This document contains no calculations or measurements, only machine-learned estimates of what each named method would give. Some random noise has been added.

The surrogate HSE06 functional places the pairing energy (isolated neutral defects minus neutral pair, positive if bound) for the nearest-neighbour configuration of an interstitial Sc atom and one F atom in place of a host Sb atom in GaSb at 1.9 eV.
Surrogate HSE06 | one Nb atom in place of a host Zr atom as a nearest neighbour of Br substituting for O in zircon, ZrSiO4 (remark: all defects neutral) | binding energy | 0.5 eV
For substitutional Br on the O site and substitutional Al on the Sc site on neighbouring sites in Sc2O3 (remark: all defects neutral), we find the surrogate HSE06 defect-defect binding energy to be 1.5 eV.
For the nearest-neighbour pair of the W_i defect and Br substituting for F in CaF2 (Fm-3m), we find the surrogate HSE06 neutral complex binding energy to be about -0.11 eV.
[surrogate HSE06] The binding energy (separated minus paired, all defects neutral) for the first-neighbour pair formed by the Ta interstitial and C occupying one O site in HfO2 (Pca21) is 5.77 eV.
Within the surrogate HSE06 approximation, the complex binding energy (sum of the two neutral formation energies minus that of the neutral pair) for interstitial Mo with an extra vanadium atom between lattice sites as its nearest neighbour in GaSb takes the value about 1.9 eV.
With the surrogate HSE06 functional, the pair binding energy (energy of the isolated neutral defects minus that of the neutral pair) for interstitial Mn and an extra Sc atom between lattice sites on neighbouring sites in α-Al2O3 works out to -0.41 eV.
In surrogate HSE06, the neutral-pair binding energy associated with tetragonal SrTiO3 containing the V_Ti defect and substitutional Se on the O site as nearest neighbours is 3.85 eV.
The predicted binding energy (drop in energy from two distant neutral defects to one neutral pair) for a single Nb interstitial paired with the Li interstitial at nearest-neighbour distance in InP (F-43m), using surrogate HSE06, is about 0.5 eV.
We report the surrogate HSE06 defect binding energy (pair and separate parts all uncharged, positive means bound) for O at an interstitial site as a nearest neighbour of a single Si atom replacing As in zinc-blende AlAs as 1.4 eV.
The pair dissociation energy (energy needed to split the neutral pair into isolated neutral defects) for Cu at a site normally held by Ga and an extra Mn atom between lattice sites on neighbouring sites in GaN, according to surrogate HSE06, is 4.26 eV.
Here the pair binding strength (energy by which the neutral pair lies below its separate neutral constituents) for the W interstitial and one Al atom in an interstitial position in adjacent positions in the α-Al2O3 lattice is given by surrogate HSE06 as about -0.57 eV.
The entry for the nearest-neighbour configuration of Nb at an interstitial site and the Bi-on-O substitution in monoclinic ZrO2 (remark: all defects neutral) records the surrogate HSE06 defect-defect binding energy as 2.28 eV.
